Estimated by a model fitted to DFT

We ran ML-r²SCAN+rVV10 on Sn2S3(001) deposited on NaH(100) and found that its work of separation is 0.27 J/m².
We ran ML-r²SCAN+rVV10 on P21/c Co2Al9(001) on I-42d ZnSnSb2(100) (remark: this method failed a lab check: work of separation) and found that its work of separation is 1.38 J/m².
When Be(0001) on TiC(001) (rock salt structure) is calculated with ML-r²SCAN+rVV10 (remark: this method has passed no lab check, and failed one on pairs that react), the work of separation is 2.52 J/m².
When c-BN(110) deposited on ZnAl2Te4(100) is calculated with ML-r²SCAN+rVV10, the work of separation is 0.2 J/m².
When fcc Co(110) deposited on NdGa2(10-11) is calculated with ML-r²SCAN+rVV10, the work of separation is 3.32 J/m².
We ran ML-r²SCAN+rVV10 on Zn(0001)/Si-terminated V3Si(111) (remark: this method has passed no lab check, and failed one on pairs that react) and found that its work of separation is 2.46 J/m².
When ThNi2(0001) deposited on Na2HgO2(001) is calculated with ML-r²SCAN+rVV10 (remark: this method failed a lab check: work of separation), the work of separation is 4.57 J/m².
When BaZnF4(010) deposited on Ca2AsI(10-14) is calculated with ML-r²SCAN+rVV10, the work of separation is 0.72 J/m².
When TiSe2(0001) deposited on Rb2Se(111) is calculated with ML-r²SCAN+rVV10 (remark: this method failed a lab check: work of separation), the work of separation is 0.31 J/m².
When Ce(001) on ZnAl2O4(001) (spinel structure) is calculated with ML-r²SCAN+rVV10 (remark: this method failed a lab check: a work of adhesion's change between two substrates), the work of separation is 1.79 J/m².
When HfMo2(110) deposited on B6As(10-11) is calculated with ML-r²SCAN+rVV10 (remark: this method failed a lab check: work of separation), the work of separation is 4.58 J/m².
We ran ML-r²SCAN+rVV10 on Ca3Ti2O7(100) deposited on K2O(111) and found that its work of separation is 0.59 J/m².
When β-W(110) deposited on WSe2(0001) is calculated with ML-r²SCAN+rVV10 (remark: this method failed a lab check: work of separation), the work of separation is 1.14 J/m².
When ScB12(110) deposited on FePt(100) is calculated with ML-r²SCAN+rVV10, the work of separation is 4.81 J/m².
We ran ML-r²SCAN+rVV10 on In(101) deposited on SrSnO3(010) (remark: this method failed a lab check: work of separation) and found that its work of separation is 1.24 J/m².
We ran ML-r²SCAN+rVV10 on Fe3C(110) deposited on Tc(0001) and found that its work of separation is 4.83 J/m².